compound	symmetry	method	result
Nb2 O6 Sn1 Zn1	#1	ML-r2SCAN+U and HSE06	high-frequency dielectric constant ε∞ 5.93
O1 P2 Y2	#15	ML-r²SCAN	shear modulus μ 46.9 GPa